Estimates, from a fitted model

For each compound: ML-estimated Debye temperature [K]; ML-estimated highest phonon frequency [cm⁻¹]; ML-estimated shear modulus G [gigapascals]; ML-estimated modulus of compression [GPa]; ML-estimated thermal conductivity [W/(m K)]
Pd5Tl2Zr4S10 219, 376, 24.7, 58, 1.64
BiP2Ga (Fm-3m) 230, 350, 29.9, 63, 11.0
Sr2Ti0.4Fe1.6Sb2OF2 256, 478, 33.5, 69, 1.55
AsFeLu 281, 246, 54, 109, 3.09
Y3Cu4Sn4 310, 212, 48.4, 81, 23.1
Nb20.4Ru5.7Ge3.705Si0.195 409, 308, 100, 224, 13.0
Tb2Co2Si2C 404, 626, 73, 133, 9.5
LuOs1.5C0.5 281, 532, 91, 227, 10.3
Pd2Ti4S 305, 399, 56, 158, 2.74
VAlF2 456, 536, 46.7, 84, 5.2
Nd1.35Sr0.65MnO4 404, 654, 67, 131, 2.15
LaGePb 198, 177, 28.1, 58, 9.2
AlDyB 417, 611, 70, 103, 23.8
TiNiSc2 330, 257, 31.8, 84, 14.2
Sr0.0174Ir0.5626Rh0.36Se2 238, 260, 44.2, 114, 3.20
CuPd3Si4 373, 392, 62, 153, 31.6